Crystal & Symmetry & Theory & Bulk modulus [GPa] \\
\hline
BeSe$_4$Zn$_3$ & R3m, rhombohedral & ML-r2SCAN meta-GGA & 67 \\